Surrogate-model predictions (not calculations)

Mo₂S₃ on a Si (111) substrate, with segregated In by ML-DFT (r2SCAN) -> interfacial energy 0.68 J m-2
4H-SiC/Hf₀.₈Sm₀.₂O₁.₉ interface by ML-r²SCAN with hybrid band edges (remark: a learned potential made the glass; this method failed a lab check; 4f levels left out) -> conduction band offset (Hf₀.₈Sm₀.₂O₁.₉ relative to 4H-SiC) 0.71 eV
Li2AgPaS4 (space group P2/m) by ML-hybrid DFT (HSE06) -> formation energy -1.34 eV per atom
MgHf₂O₄ (space group P1) by ML-r²SCAN+U -> shear modulus G 82 GPa
CaPb₂Cl₆ (space group P4₂/mnm) by ML-r²SCAN+rVV10 -> effective mass of holes 1.12 m₀
eulytite-type Bi₄Ge₃O₁₂ (100) on a cubic TaN (100) substrate by ML-r²SCAN+rVV10 (remark: this method failed a lab check) -> work of separation W_sep 1.98 J m-2
Na2La7In2Ga12BiAs12 (space group Pm) by ML-hybrid DFT (HSE06) -> estimated energy band gap 0.00 eV
AlAs0.6875Sb0.3125/In0.3125Al0.3125Ga0.375As on GaSb(110) by ML-HSE06 with spin–orbit coupling (remark: this method failed a lab check) -> conduction band discontinuity ΔE_c (positive if higher in In₀.₃₁₂₅Al₀.₃₁₂₅Ga₀.₃₇₅As) -0.76 eV
a-(Hf₀.₈₈Zr₀.₀₆Ti₀.₀₆)O₂ by ML-r²SCAN+rVV10 (remark: a learned potential made the glass) -> Young's modulus 149 GPa
Zn₂GeSiP₄ (space group I4̄), O-for-P substitution by ML-hybrid DFT (HSE06) (remark: further charges may be stable) -> trap level E_t − E_v (-1/0) 1.06 eV
orthorhombic GeAsSe (001) covered by hexagonal MoN (112̄0) by ML-r²SCAN+rVV10 with HSE06 band edges (remark: this method failed a lab check) -> n-SBH 1.00 eV
(1 1 1) Ca₂Pt₂Ge surface (space group C2/c) by ML-DFT (r2SCAN) -> surface energy γ 0.97 J m-2
CsSmHgTe₃ (space group Cmcm) by ML-r²SCAN+rVV10 -> electron band mass 0.35 m₀
CaRuF6 (space group R-3), (11-20) surface by ML-r²SCAN+rVV10 -> surface energy γ 0.43 J m-2
1L-ZrS₃/Ru (101̄0) by ML-r²SCAN+rVV10 with HSE06 band edges (remark: this method failed a lab check) -> n-SBH 0.17 eV
(1 1 1) Zr₆Zn₇Al₁₆ surface (space group Fm3̄m) by ML-RPBE -> RPBE ΔE_ads(*H) -0.70 eV
Ir₃Rh₃S₁₆ (space group I4mm) by ML-r²SCAN+rVV10 -> bulk modulus 117 GPa
TiRhPdZn (space group I4̄m2) by ML-DFT (r2SCAN) -> shear modulus G 76 GPa
Gd₃Si₅ on a ZnO (101̄0) substrate by ML-r²SCAN with HSE06 band edges (remark: this method failed a lab check; 4f levels left out) -> n-SBH -0.33 eV
CaCo₂AsSb (space group I4mm) by ML-DFT (r2SCAN) -> unscreened plasma frequency 3.70 eV
ZnSnSiO₅ (space group P1) by ML-r²SCAN+rVV10 -> electron band mass 0.38 m₀
Cs₅TiFe₂I₁₁ (space group Pm) by ML-r²SCAN+U+rVV10 and HSE06 -> static ε_r 7.1
Ti2PdZn (space group P21/m) by ML-DFT (r2SCAN) -> unscreened plasma frequency 2.88 eV
Ir₂Si on a c-BN (110) substrate by ML-DFT (r2SCAN) -> interfacial energy 3.54 J m-2